Please note that all values here are machine-learned estimates of the indicated method's results, not actual calculations or measurements. Some random noise has been added.

What does ML-predicted r²SCAN give for the relaxed work of adhesion of a layer of Co(0001) on a substrate of MgWO4(010) with 0.38 ML of N sandwiched between them (remark: not checked against measurements)? 0.2 J m⁻².
System: the titanium–carbon complex (Ti_{i}–C_{O}) in sinoite (disilicon dinitride oxide); functional: ML-predicted HSE06; binding energy (positive if they attract) (between neutral defects): 6.0 eV.
ML-predicted HSE06 E_bind for neutral pair from neutral constituents (> 0 is attractive) for a Zr–Be defect pair (Zr(Ti)–Be(Ti)) in anatase TiO2 (#141): 0.5 eV.
With exchange and correlation described by ML-predicted r²SCAN, the dopant segregation energy for an interface between V and Si(110) containing Bi occupying one Si site (remark: an idealized interface) is about -0.8 eV.
In the case of an interface holding 2.2e14 Zr atoms per square centimetre between Cu(001) and V2C(111) (remark: not checked against measurements), the relaxed interfacial work of separation from ML-predicted r²SCAN is about 3.1 J m⁻².
Estimated binding energy (positive if they attract) (between neutral defects) for a W-for-B substitution adjacent to Al at an interstitial site (W_B–Al_i) in zinc-blende boron arsenide (ML-predicted HSE06): 0.5 eV.
In the ML-predicted r2SCAN+rVV10 description of N-terminated tungsten carbide-type TaN(10-12) coated with Cu(111), with an amount of Cr equivalent to 2/3 ML at the boundary (remark: this method has passed no lab check, and failed one on pairs that react), the interfacial work of separation (both surfaces relaxed, impurity retained by the one that binds it more strongly) is about 3.7 J m⁻².
The value we adopt for the ML-predicted r²SCAN segregation energy (dopant energy at the best interface site minus that inside the semiconductor) of interstitial F in the interfacial region of PdIn (CsCl type)/Ge(100) (remark: an idealized interface) is -0.8 eV.
ML-predicted HSE06 | substitutional Si adjacent to a W interstitial in α-germanium | pair binding energy for neutral defects (isolated defects minus complex) | 0.27 eV
The entry for Bi on In's site next to interstitial Au in bixbyite In2O3 (Ia-3) records the ML-predicted HSE06 pairing energy for neutral pair from neutral constituents (> 0 is attractive) as 1.1 eV.
For a system consisting of Os(0001) on CaF2(111) with H at a dose of 4.5e14 cm^-2 where the two meet (remark: this method failed a lab check: a work of adhesion's change between two substrates), the ML-predicted r2SCAN+rVV10 relaxed interfacial work of separation is about 0.6 J m⁻².
Applied to the complex formed by a bromine-on-nitrogen substitution and a boron self-interstitial (Br_N–B_i) in cubic BN (F-43m), ML-predicted HSE06 gives the binding energy of the complex (neutral pair from neutral constituents, positive if bound) as -0.46 eV.
Going by ML-predicted HSE06, the binding energy (> 0 is attractive) for neutral defects for a fluorine–scandium defect pair (FGe–ScGe) in zinc-blende Si0.5Ge0.5 (F-43m, ordered arrangement of the alloy atoms) should be 2.68 eV.
With ML-predicted r²SCAN, the interfacial dopant segregation energy for the Sn_Si substitutional defect in the interfacial region of Gd/SiGe(110) (remark: an idealized interface) is about -0.77 eV.
ML-predicted r²SCAN predicts the relaxed separation work (lower of the values for leaving the impurity on the film or on the substrate) for Sn(100) on Ta2O5(100) with F impurities at 5.6e14 cm⁻² where the two meet (remark: not checked against measurements) to be 0.8 J m⁻².
Property: dopant segregation energy; system: interstitial B at the junction of TaMoN (relaxed from COD 1525430) and Si(100) (remark: an idealized interface); ML-predicted r²SCAN value: -3.85 eV.
If ML-predicted HSE06 is used for the (Bi_O–Br_O) defect complex in hexagonal lanthanum(III) oxide, the resulting binding energy (energy released on pairing) for neutral pair from neutral constituents is 1.8 eV.
Entry for an overlayer of Rh(111) on KTaO3(110) with 1.2e15 atoms/cm² of P at the buried interface (remark: this method failed a lab check: a work of adhesion's change between two substrates): ML-predicted r2SCAN+rVV10 work of separation (relaxed separated slabs minus the joined interface, per unit area, with the impurity on its preferred side) = 0.8 J m⁻².
